Estimates for ideal, clean interfaces

Task: estimate the surrogate r2SCAN+rVV10 result for the ZrIr₃(111)/Mg(0001) interface.
Answer: W_sep 3.01 J m-2

Task: estimate the surrogate r2SCAN+rVV10 result for Pbcn Mo2C(101) on Fm-3m Au(100).
Answer: W_sep 3.17 J m-2

Task: estimate the surrogate r2SCAN+rVV10 result for the CrCl₃(0001)/InP(110) interface.
Answer: W_sep 0.22 J m-2

Task: estimate the surrogate r2SCAN+rVV10 result for the TiB₂(0001)/Na(110) interface.
Answer: W_sep 1.91 J m-2

Task: estimate the surrogate r2SCAN+rVV10 result for the LaSF(001)/Li₃Sb(100) interface.
Answer: W_sep 0.85 J m-2

Task: estimate the surrogate r2SCAN+rVV10 result for P63/mmc Hf2S(10-12) on Pm-3m MgAu(100).
Answer: W_sep 3.25 J m-2

Task: estimate the surrogate r2SCAN+rVV10 result for R-3c Ni3C(10-14) on Fm-3m Rb2Se(110) (remark: this method failed a lab check: work of separation).
Answer: W_sep 1.12 J m-2

Task: estimate the surrogate r2SCAN+rVV10 result for the TiW(110) [bcc (110)]/PdCu₃(110) interface.
Answer: W_sep 4.4 J m-2

Task: estimate the surrogate r2SCAN+rVV10 result for the HfGe₂(010)/ZrMo₂(110) interface.
Answer: W_sep 3.91 J m-2

Task: estimate the surrogate r2SCAN+rVV10 result for the MgCl₂(0001)/Sr₂Ge(001) interface.
Answer: W_sep 0.3 J m-2

Q: What does surrogate r2SCAN+rVV10 give for Pm-3m TiTc(100) on P212121 ZnO2H2(001) (remark: this method failed a lab check: work of separation)?
A: The W_sep is 1.94 J m-2.

Task: estimate the surrogate r2SCAN+rVV10 result for Pm-3m LaB6(111) on I4/mmm Ba2ZrO4(001) (remark: this method failed a lab check: work of separation).
Answer: W_sep 0.79 J m-2

Q: What does surrogate r2SCAN+rVV10 give for the Pb(100)/Sr₄As₂O(001) interface (remark: this method failed a lab check: work of separation)?
A: The W_sep is 0.74 J m-2.

Task: estimate the surrogate r2SCAN+rVV10 result for I4/mcm Ta2Ni(110) on R-3m B13C2(01-12).
Answer: W_sep 5.61 J m-2

Q: What does surrogate r2SCAN+rVV10 give for the PdCoO₂(011̄2)/Pt(100) interface?
A: The W_sep is 2.46 J m-2.

Task: estimate the surrogate r2SCAN+rVV10 result for the Cr₃Si(110)/KHgF₃(110) interface (remark: this method failed a lab check: work of separation).
Answer: W_sep 3.65 J m-2

Q: What does surrogate r2SCAN+rVV10 give for the ZrNi₃(0001)/AuSn(0001) interface?
A: The W_sep is 2.85 J m-2.

Q: What does surrogate r2SCAN+rVV10 give for the YNi₂(111)/Nb₅N₆(0001) interface?
A: The W_sep is 4.47 J m-2.

Task: estimate the surrogate r2SCAN+rVV10 result for the Na₂Se(111)/AlN(0001)B interface.
Answer: W_sep 1.33 J m-2

Q: What does surrogate r2SCAN+rVV10 give for the TiRe(111)/Ni₃Ge(111) interface?
A: The W_sep is 4.22 J m-2.

Q: What does surrogate r2SCAN+rVV10 give for I41/amd YSi2(101) on I41/amd WB(001)?
A: The W_sep is 2.83 J m-2.

Q: What does surrogate r2SCAN+rVV10 give for the MgGeAs₂(110)/AgGaSe₂(110) interface?
A: The W_sep is 1.18 J m-2.

Q: What does surrogate r2SCAN+rVV10 give for the ZrRu(110)/CuCrO₂(11̄02) interface (remark: this method failed a lab check: work of separation)?
A: The W_sep is 2.4 J m-2.

Task: estimate the surrogate r2SCAN+rVV10 result for Fm-3m LiH(100) on P-4m2 Si3Ge(110) [diamond structure (100)].
Answer: W_sep 0.82 J m-2